Task: estimate the ML-r2SCAN result for monoclinic Ga4La3Si2 (C2/m).
Answer: ħω_p,min 3.02 eV

Q: What does ML-r2SCAN give for Hf6MoSb2 (P-62m)?
A: The vib. free energy (50 K) is 22.0 meV per atom.